A machine-learned model estimated all of the following values to approximate the stated functional; they are not calculations or measurements. Some random noise has been added.

Going by estimated DFT-HSE06, the interstitial trapping energy (energy before capture minus energy after, neutral charge states throughout) for the H_i defect added to a vacancy whose nearest neighbours include two B in Si (silicon) should be 3.10 eV.
For the pairing energy for neutral defects (isolated defects minus complex) for the Li–Na complex (Li$_{B}$–Na$_{B}$) in cubic BAs, the estimated DFT-HSE06 value is 1.4 eV.
With exchange and correlation described by estimated DFT-r2SCAN, the bulk-to-interface transfer energy (dopant energy at the best interface site minus that in the semiconductor) for the Pb/Si(111) heterointerface hosting an interstitial F atom (remark: an idealized interface) is -2.4 eV.
Estimated DFT-HSE06 | the Re(Al)–Au(i) complex in theta-aluminum oxide | E_bind (neutral pair from neutral constituents, energy cost of separating the pair) | 0.2 eV
Using estimated r2SCAN+rVV10, we find that the work of separation (relaxed, with the impurity staying on whichever surface gives the lower energy) for the In(101)/TiSi2(010) (C54 type) interface after the addition of B at 8.6 atoms per nm² (remark: this method has passed no lab check, and failed one on pairs that react) is about 1.0 J/m².
Checked the estimated DFT-r2SCAN relaxed separation energy per unit area for an overlayer of Ta(110) on Fe2P-type Pd2Si(10-11) with 0.64 ML of Zr at the buried interface (remark: not checked against measurements) and got 3.4 J/m².
Turning to Al2O3(01-12) (corundum type) covered first with N at an areal density of 9.2 nm^-2 and then with Ga(010) (remark: this method failed a lab check: a work of adhesion's change between two substrates), the estimated r2SCAN+rVV10 work of separation after relaxation amounts to 2.1 J/m².
If you need the Eb (energy cost of separating the pair) for neutral pair from neutral constituents for a lithium atom occupying a germanium lattice site next to a barium atom occupying a germanium lattice site in zinc-blende SiGe (modeled as an ordered alloy), estimated DFT-HSE06 gives about 1.9 eV.
In the case of Re on Ge's site next to interstitial Hf in diamond-cubic Ge (Fd-3m), the Eb (positive means attraction) for neutral pair from neutral constituents from estimated DFT-HSE06 is about 2.2 eV.
Density functional theory with estimated DFT-HSE06 puts the pair binding energy (isolated defects minus complex) for neutral pair from neutral constituents for a C_{B}-F_{N} pair in h-boron nitride at 3.2 eV.
With estimated DFT-r2SCAN, the separation energy per unit area (after relaxation, impurity kept on the side that minimizes the energy) for Ag(111)/TaN-ended ε-Fe2N-type Ta2N(-12-11) with F at a dose of 1.2e15 cm^-2 between film and substrate (remark: not checked against measurements) is about 0.1 J/m².
Note that the estimated DFT-r2SCAN segregation energy (dopant energy at the best interface site minus that inside the semiconductor) for a single Be atom replacing Ge in the interfacial region of GdSi (FeB type)/Ge(110) (remark: an idealized interface) is -1.1 eV.
